Approximate values from a learned model for materials that may not exist

We ran ML-r²SCAN+rVV10 with HSE06 band edges on monolayer ZrSe3 on a PdTe2 electrode (remark: this method failed a lab check) and found that its Schottky barrier Φn is 0.41 eV.
We ran ML-DFT-r2SCAN on Y6ON2 [Pnnm] and found that its electron-phonon resistivity at 300 K is 118 μΩ cm.
We ran ML-DFT-r2SCAN on amorphous Al0.49Sc0.34Si0.17O1.585 (remark: a learned potential made the glass) and found that its predicted electronic gap counting tail states is 4.24 eV.
When Hf2SO6 [Pbcn] is calculated with ML-DFT-r2SCAN, the G is 67 GPa.
We ran ML-r²SCAN with HSE06's shift on amorphous KBSiOxNy (K:B:Si = 57:26:17, O:N = 54:46) (remark: a learned potential made the glass; this method failed a lab check) and found that its predicted Tauc-plot optical bandgap is 3.84 eV.
We ran ML-r²SCAN+rVV10 with HSE06 band edges on Im-3m V(111) on I4/mmm Rb2CaH4(001) (remark: this method failed a lab check) and found that its Schottky barrier Φn is 0.55 eV.
We ran ML-DFT-r2SCAN on amorphous Al0.34In0.12Se0.54 (remark: a learned potential made the glass) and found that its static k value is 11.7.
When monolayer HfSe2 on TiN(100) is calculated with ML-r²SCAN+rVV10 with HSE06 band edges (remark: this method failed a lab check), the Schottky barrier Φn is 0.14 eV.
When Pb2Zn3P2O14Ti2 [P-1] is calculated with ML-DFT-HSE06, the predicted electronic band gap is 4.51 eV.
When P21 HfZrO4(001) [ferroelectric hafnia (100)] on top of P63mc CdSe(10-10), coincidence cell 2 is calculated with ML-r²SCAN+rVV10 with HSE06 band edges, the valence band discontinuity ΔEv (positive if higher in HfZrO4) is -2.58 eV.
When Sc in hcp Co at 900 K is calculated with ML-DFT-r2SCAN, the free energy of solute segregation to grain boundaries is -0.67 eV.
We ran ML-r²SCAN+rVV10 on the (100) surface of silver hafnium selenide (Ag5Hf3Se8) [P4332] and found that its E_surf is 0.52 J/m^2.
We ran ML-DFT-r2SCAN on a neutral Dy vacancy in Dy2O2Se [P-3m1] (Dy-rich) and found that its defect formation energy is 10.92 eV.
When a film of Fm-3m Au(110) on P-3m1 La2O2S(0001) is calculated with ML-r²SCAN+rVV10 with HSE06 band edges (remark: this method failed a lab check), the Schottky barrier Φn is 2.17 eV.
When Ti3CrNi12 intermetallic [P4/mmm] is calculated with ML-DFT-r2SCAN, the plasma frequency ωp is 2.35 eV.
We ran ML-r²SCAN+U on the (110) surface of MgTi2O4 [I41/a] and found that its E_surf is 1.40 J/m^2.